Estimated by a model fitted to DFT

Im-3m V(111) on P4/mmm PdHg(101) by ML-r2SCAN+rVV10 → work per unit area to separate the interface into two free surfaces 3.27 J/m^2
WN(0001) [P-6m2]/MgB4(100) [Pnma] interface by ML-r2SCAN+rVV10 (remark: this method failed a lab check: work of separation) → work per unit area to separate the interface into two free surfaces 3.87 J/m^2
Ba2Nb5O9(001) [P4/mmm]/Ti3AlC(100) [Pm-3m] interface by ML-r2SCAN+rVV10 → work per unit area to separate the interface into two free surfaces 3.48 J/m^2
Ag(001) coating on SiO2(110) (rutile structure) by ML-r2SCAN+rVV10 (remark: this method failed a lab check: a work of adhesion's change between two substrates) → reversible work per unit area to separate the interface into two free surfaces 0.76 J/m^2